Surrogate-model predictions

formula & symmetry & system & theory & remark & result \\
\hline
monoclinic hafnium(IV) oxide & - & $\mathrm{Li_{Hf}}$–$\mathrm{Y_{Hf}}$ center & estimated HSE06 & - & binding energy (positive if they attract) (Li_Hf(-3) + Y_Hf(-1) → Li_Hf–Y_Hf(-4)) -0.45 eV \\
4H-carborundum & P6$_{3}$mc & $\mathrm{B_{Si}}$–$\mathrm{N_{i}}$ center & ML-HSE06 & shallow levels aren't counted & transition level above valence band (0/-1) 2.06 eV \\